ML-r2SCAN+rVV10 predicts that NaCl-type LuN(100) on a zircon-type HfSiO4(101) substrate has a shortest distance across of 2.1 Å. ML-r2SCAN+rVV10 gives I41/amd YSi2(001) on P4mm PbTiO3(100) a shortest distance across of 1.7 Å. ML-r2SCAN+rVV10 predicts that Pa-3 CuS2(110) on F-43m ZnTe(110) has a shortest distance across of 2.3 Å. ML-r2SCAN+rVV10 gives Fddd TiSi2(010) on Pnma PrScO3(100), fit 2 a shortest distance across of 1.7 Å. ML-r2SCAN+rVV10 gives hexagonal Co(10-10) on a perovskite CaSnO3(010) substrate a shortest distance across of 1.9 Å. ML-r2SCAN+rVV10 predicts that orthorhombic Pd2B(010) on a cubic AlAs(110) substrate has a shortest distance across of 2.3 Å. ML-r2SCAN+rVV10 gives tetragonal HfO2(101) on a cubic CaTe(100) substrate a shortest distance across of 2.3 Å. ML-r2SCAN+rVV10 predicts that cubic ZnSe(110) on a cubic C(100) substrate has a shortest distance across of 1.9 Å. ML-r2SCAN+rVV10 gives β-Ta2N(10-10) on a cubic CeO2(111) substrate a shortest distance across of 2.0 Å. ML-r2SCAN+rVV10 predicts that tetragonal TiAl(110) on an α-Zn2SiO4(21-31) substrate has a shortest distance across of 1.9 Å. ML-r2SCAN+rVV10 predicts that orthorhombic SrCO3(100) on a cubic InP(110) substrate has a shortest distance across of 2.3 Å. ML-r2SCAN+rVV10 predicts that Fm-3m Ir(111) on R-3m SrZrN2(10-14) has a shortest distance across of 2.1 Å. ML-r2SCAN+rVV10 predicts that Fm-3m NaBr(100) on P-4m2 AlInP2(100) [zincblende (110)], fit 3 has a shortest distance across of 2.6 Å. ML-r2SCAN+rVV10 gives cubic PbTe(100) on a tetragonal Ta2Se(001) substrate a shortest distance across of 3.5 Å. ML-r2SCAN+rVV10 predicts that fcc Pt(110) on an α-Al(100) substrate has a shortest distance across of 2.4 Å. ML-r2SCAN+rVV10 predicts that cubic PrB6(111) on a tetragonal CuInSe2(110) substrate has a shortest distance across of 2.1 Å. ML-r2SCAN+rVV10 predicts that trigonal Sb2Te(0001) on a PbFCl-type LaSF(101) substrate, fit 4 has a shortest distance across of 3.1 Å. ML-r2SCAN+rVV10 gives tetragonal GeO2(100) on a cubic MgAl2O4(110) substrate a shortest distance across of 1.8 Å. ML-r2SCAN+rVV10 predicts that hcp Tl(10-10) on an orthorhombic perovskite SrRuO3(010) substrate has a shortest distance across of 2.5 Å. ML-r2SCAN+rVV10 gives TaN(10-10) (P-6m2) on a hexagonal CrSi2(10-10) substrate a shortest distance across of 1.8 Å. ML-r2SCAN+rVV10 predicts that monazite NdPO4(001) on a hexagonal MoTe2(0001) substrate has a shortest distance across of 3.1 Å. ML-r2SCAN+rVV10 predicts that monoclinic Sr2Ru3O10(110) on a tetragonal SnO2(100) substrate has a shortest distance across of 2.0 Å. ML-r2SCAN+rVV10 predicts that cubic BaF2(110) on a cubic Cu3NbS4(110) substrate has a shortest distance across of 1.9 Å. ML-r2SCAN+rVV10 predicts that R-3m YOF(0001) on I4/mmm BaO2(001) has a shortest distance across of 2.5 Å. ML-r2SCAN+rVV10 gives monoclinic HfZrO4(102) [ferroelectric hafnia (210)] on a rhombohedral RbTmO2(10-14) substrate a shortest distance across of 2.1 Å. ML-r2SCAN+rVV10 gives rhombohedral RbLaS2(10-14) on a monoclinic Nb6C5(021) substrate a shortest distance across of 2.5 Å. ML-r2SCAN+rVV10 gives tetragonal AgInSe2(103) on a trigonal Hf2N2S(0001) substrate, fit 2 a shortest distance across of 2.2 Å. ML-r2SCAN+rVV10 gives fcc Co(100) on a tetragonal Ba2HfS4(001) substrate a shortest distance across of 2.4 Å. ML-r2SCAN+rVV10 predicts that P42/mnm Ti2N(210) on P63/mmc Pt2Si3(0001) has a shortest distance across of 2.1 Å. ML-r2SCAN+rVV10 gives monoclinic XeF4(10-2) on a rhombohedral B13C2(01-12) substrate a shortest distance across of 1.4 Å. ML-r2SCAN+rVV10 predicts that orthorhombic CaB2O4(001) on a tetragonal Ba3SiO5(112) substrate, fit 2 has a shortest distance across of 2.0 Å. ML-r2SCAN+rVV10 predicts that orthorhombic Nb2B3(010) on an orthorhombic AlInN2(010) [wurtzite (10-10)] substrate has a shortest distance across of 2.0 Å.